Estimates, from a fitted model

Each compound, then its ML-estimated energy gap [electronvolts]
Li0.06AlAg0.94O2 = 3.43
Pb$_{0.93}$Ag$_{0.07}$Se = 0.32
BaEu$_{2}$O$_{10}$Ti$_{3}$ = 2.73
Sb$_{2}$BaS$_{6}$ = 2.18
Gd$_{3}$BiO$_{6}$ = 3.49
MgBi$_{4}$Te$_{7}$ = 0.29
chalcopyrite CdSiSb$_{2}$ = 0.97
Cs$_{3}$Sb$_{1.97}$Bi$_{0.03}$Cl$_{9}$ (P321) = 2.89
GaBP2 = 2.12
CuAl$_{0.18}$Ga$_{0.82}$Te$_{2}$ = 1.40
Rb$_{7}$N$_{2}$Cl = 1.12
BeZnSn$_{2}$As$_{4}$ = 0.98
Hg$_{3}$TeS$_{2}$ = 0.47
Cd0.9Mg0.1Se = 1.97
Sr$_{0.4}$Ba$_{0.6}$Eu$_{2}$ZnO$_{5}$ = 3.20
Rb$_{0.85}$K$_{0.15}$F = 9.92
Al$_{1.9}$In$_{0.1}$O$_{3}$ = 7.36
Ga$_{0.1}$Cd$_{0.85}$Sb$_{0.15}$Te$_{0.9}$ = 1.14
KTbSe$_{2}$ = 3.02
Al$_{0.41}$In$_{0.03}$Ga$_{0.476}$Fe$_{0.084}$N = 3.32
Ag$_{2}$Cd$_{2}$S$_{3}$ = 1.62
RbZn3GaS5 = 3.50
Mg2GaAgS4 = 3.23
Hf2NiCS2N3 = 1.85
Bi4Se3O3 = 0.76
Zn2CdS5 (Pnma) = 2.53
Ce$_{2}$S$_{4}$O$_{11}$ = 3.57
KInPdS4 = 1.69
TlBiO$_{2}$ = 2.11
BaB2Ru2O7 = 1.01
Ba$_{0.04}$Ca$_{0.96}$Te = 3.73
Na$_{2}$Ge$_{2}$Zn$_{3}$S$_{8}$ = 3.18